Machine-learning estimates, not calculations

HfSiO4 (I41/amd), interstitial C diffusion, zircon-type, charge 0
functional: surrogate r2SCAN
long-range migration barrier: 1.67 eV

GeO2, Mn interstitial with charge +3, rutile
functional: ML-estimated r2SCAN
rate-limiting migration barrier: 0.87 eV

3C-SiC, first-neighbour pair formed by a single Cr interstitial and an empty C lattice site
functional: ML-HSE06
stabilization energy of the pair in v_C(0) + Cr_i(+1) → v_C–Cr_i(+1): 2.83 eV

zinc-blende InP, F on the P sublattice next to S on the P sublattice
functional: ML-estimated HSE06
binding energy of the pair in charge state +1: 0.5 eV